hexagonal ZrB2(0001)/orthorhombic SrCaGe(001) stack / ML-r2SCAN+rVV10 (remark: this method failed a lab check) / separation work 2.61 J m-2
bilayer TaFeTe5 / ML-r2SCAN+rVV10 (remark: this method failed a lab check) / interfacial work of separation 0.352 J m-2
a-ZrO2/crystalline Mo3HfC4 interface / ML-DFT-r2SCAN (remark: a learned potential made the glass; this method failed a lab check) / effective work function 4.10 eV
amorphous Zr–Y–La–O (19.5 at.% Zr, 10.5 at.% Y, 6.1 at.% La and 63.9 at.% O) / ML-r2SCAN+rVV10 (remark: a learned potential made the glass) / density (d) 5.55 g/cm^3
V3ScN4 (#221), N vacancy migration, path: the easiest / ML-r2SCAN on a learned potential's paths / migration energy ΔEm 2.46 eV
amorphous GeSbS (atomic ratio Ge:Sb:S = 44:32:24) / ML-r2SCAN+rVV10 (remark: a learned potential made the glass) / energy of formation ΔEf 0.02 eV atom⁻¹
Fm-3m Pt(100) on R-3m Bi2Te3(0001) / ML-r2SCAN+rVV10 with HSE06 band edges (remark: this method failed a lab check) / Schottky barrier to the conduction band -0.49 eV
cubic BaNbO3(100)/rhombohedral Bi2Te3(0001) contact / ML-r2SCAN+rVV10 with HSE06 band edges (remark: this method failed a lab check) / Schottky barrier to the conduction band -1.01 eV
YGaO3 (#54) / ML-r2SCAN, quasi-harmonic to first order / mean linear thermal expansion coefficient at room temperature from r2SCAN 5.0 10⁻⁶/K
WSe2 (tungsten(IV) selenide) (#194), Br-for-Se substitution / ML-r2SCAN+rVV10 with HSE06 band edges (remark: further charges may be stable) / ε(+/0) − Ev 1.20 eV
CoInGa2(AuO3)4 (P21) / ML-DFT-r2SCAN / E_f -0.96 eV atom⁻¹
Zn0.875Mg0.125Se/In0.0625Al0.5625Ga0.375As0.4375Sb0.5625 on InP(001) / ML-HSE06 + SOC (remark: this method failed a lab check) / valence band offset ΔEv (positive if lower in In0.0625Al0.5625Ga0.375As0.4375Sb0.5625) -1.19 eV